These calculated values have been blurred a little, so none is exact

{"compound": "monoclinic HfO₂", "space_group": "P2₁/c, monoclinic", "system": "(Fᵢ + Si_{Hf}) complex", "method": "approximate HSE06", "remark": "the host may rearrange around Si_Hf–F_i(0); Si_Hf–F_i can rearrange into a lower defect; the host may rearrange around F_i(0); F_i can rearrange into a lower defect", "binding energy (positive if they attract) (between neutral defects) [eV]": 0.35}